Q: What does ML-DFT-r2SCAN give for titanium monotelluride (TiTe) (P4/nmm, No. 129)?
A: The electrical resistivity at 300 K is 98 μΩ cm.

Q: What does ML-DFT-r2SCAN give for Hf3CSb (Cmcm, No. 63)?
A: The electrical resistivity at 300 K is 37.4 μΩ cm.

Task: estimate the ML-DFT-r2SCAN result for PdZn3 (P-6m2, No. 187).
Answer: electrical resistivity at 300 K 8.8 μΩ cm

Task: estimate the ML-DFT-r2SCAN result for In2Co2B (Cmce, No. 64).
Answer: electrical resistivity at 300 K 20.9 μΩ cm

Q: What does ML-DFT-r2SCAN give for HfMo5 (Cmmm)?
A: The electrical resistivity at 300 K is 8.6 μΩ cm.

Q: What does ML-DFT-PBEsol give for YRh4Ge2 (Pnma, No. 62)?
A: The electrical resistivity at 300 K is 74 μΩ cm.

Task: estimate the ML-DFT-r2SCAN result for Ti6Al5N (C2/m, No. 12).
Answer: electrical resistivity at 300 K 57 μΩ cm

Q: What does ML-DFT-PBEsol give for CuC5 (P-3m1)?
A: The electrical resistivity at 300 K is 6.8 μΩ cm.